Surrogate-model predictions

HfO2 [Pca21], La on Hf's site next to interstitial Cr | surrogate HSE (remark: shallow levels aren't counted) | transition level above valence band (+2/+1) 2.28 eV